Machine-learning estimates, not calculations

| compound | theory | work of separation [J/m²] |
|---|---|---|
| P6_3/mmc Re(10-11) on top of I4/mcm Co2B(101) | ML-estimated r2SCAN+rVV10 | 5.11 |